Estimates for ideal, clean interfaces

compound  functional  work of separation (WoS) [J/m²]
Pnma PdGe(101) on P6/mmm ThNi2(0001)  ML-predicted r2SCAN+rVV10  3.49